A fitted model's guesses for known or invented materials.

compound & symmetry & case & method & ΔE$_f$ [eV] \\
\hline
AuGa & P21/m & neutral Ga vacancy, Ga-rich & ML-r2SCAN meta-GGA & 0.70 \\
Ag5SbS4 & Cmc21 & neutral Ag vacancy, Ag-rich & ML-r2SCAN+rVV10 & 0.53 \\